Surrogate-model predictions

formula & symmetry & system & theory & binding energy (positive if they attract) (Sn_Zr(0) + v_Zr(-4) → Sn_Zr–v_Zr(-4)) [eV] \\
\hline
monoclinic ZrO2 & P21/c & Sn on Zr's site next to a vacancy of Zr & ML-predicted hybrid DFT (HSE06) & 0.27 \\